To the reader: each result here is what a machine-learned model estimates the named functional would give, not a calculation or measurement. Some random noise has been added.

The pair dissociation energy (energy needed to split the neutral pair into isolated neutral defects) for the Ru adatom with Y occupying one Mo site as its nearest neighbour in monolayer MoS2, according to estimated HSE06, is about 2.20 eV.
The estimated HSE06 prediction for the pair binding energy of Ag occupying one In site and Te at a site normally held by As in adjacent positions in the InGaAs2 lattice (remark: all defects neutral) is 1.16 eV.
Using estimated HSE06, we find that the binding energy (cost of moving the two defects far apart, all species neutral) for Si substituting for O and an interstitial Ti atom on neighbouring sites in cuprite Cu2O is 1.8 eV.
Using estimated r2SCAN, we find that the relaxed work of separation (impurity left on the energetically preferred surface) for Au(001) bonded to IrSi(011) (MnP structure) with 6.8 H atoms per square nanometre in between (remark: not checked against measurements) is about 1.2 J/m2.
For the pair binding energy (energy of the isolated neutral defects minus that of the neutral pair) for Sn on the Ge sublattice as a nearest neighbour of one Co atom in an interstitial position in Ge (Fd-3m), the estimated HSE06 value is about 0.2 eV.
